# A fitted model's guesses for known or invented materials (not first-principles results)

Formula  Space group  System  Theory  Remark  (0/-) defect level above the top of the valence band [eV]
La2USe5  Pnma  V_{U} center  ML-HSE06  further charges may be stable  0.49
Cs2GdScS4  P-3m1  V_{Gd} center  ML-r²SCAN with HSE06 band edges  further charges may be stable  0.94
AgCd2InS4  I-42m  Li_{Cd} center  ML-r²SCAN+rVV10 with HSE06 band edges  further charges may be stable  0.15
Li2MgBr4  Cmmm  Al on Mg's site  ML-HSE06  further charges may be stable  4.67
Ba5Ta4O15  P-3m1  substitutional vanadium impurity at the tantalum site  ML-HSE06  further charges may be stable  3.26
MgTiO3  R-3  Ni on Mg's site  ML-r²SCAN with HSE06 band edges  further charges may be stable  4.72
ZnSe  P63mc  Li_{Zn} center  ML-r²SCAN with HSE06 band edges  further charges may be stable  0.13
CdGeAs2  I-42d  Al_{Ge} center  ML-r²SCAN+rVV10 with HSE06 band edges  further charges may be stable  0.01